Properties predicted by machine learning for real and hypothetical materials (not first-principles results).

1. Rb4Tl2GeF14 (P3121, #152): ML-r²SCAN max. phonon frequency 612 cm^-1
2. BaTb2Te4 (Pnma): ML-r²SCAN+rVV10 shifted to the HSE06 gap E_onset (direct absorption, α = 1/μm) 2.12 eV
3. AlAs3O9 (C2/c, #15): ML-r²SCAN max. phonon frequency 1046 cm^-1
4. Ca3Hf4Ti3N7 (calcium hafnium titanium nitride) (P-3m1, #164): ML-r²SCAN imaginary part of the interband dielectric function at 2 eV 10.5